Surrogate-model predictions

Crystal & Space group & Case & Method & Remark & Result \\
\hline
monoclinic hafnia & - & Cr$_{\mathrm{i}}$-Re$_{\mathrm{Hf}}$ associate & ML-estimated HSE & shallow levels aren't counted & transition level below conduction band (+1/0) 1.95 eV \\
alpha-Al2O3 & R-3c & Zn on Al's site next to interstitial Ni & ML-HSE & shallow levels aren't counted & transition level below conduction band (-1/-2) 0.03 eV \\